Estimated by a model fitted to DFT

* TiAlN₂(001) [P4/mmm] [rock salt (100)]/PtTe(0001) [R-3m] stack: ML-r2SCAN+rVV10 work of separation 1.48 J/m²
* MgTe₂O₅(001) [Pbcn]/ZrO₂(001) [P4₂/nmc] stack: ML-r2SCAN+rVV10 work of separation 0.43 J/m²
* Ta₅Si₃(110) [I4/mcm]/Mo₅Ge₃(110) [I4/mcm] stack: ML-r2SCAN+rVV10 work of separation 5.49 J/m²
* Na(110) on MgB2(10−11) (aluminium diboride structure): ML-r2SCAN+rVV10 (remark: this method has passed no lab check, and failed one on pairs that react) work of separation 1.07 J/m²